# Properties predicted by machine learning (not simulated directly)

Q: What does ML-DFT-r2SCAN give for ReMo in P4/nmm?
A: The energy of the lowest plasmon mode is 11.9 eV.

Q: What does ML-DFT-r2SCAN give for Sc12Ru5In in Immm?
A: The resistivity scaling figure of merit ρλ for the best axis is 27.1 ×10⁻¹⁶ Ω m².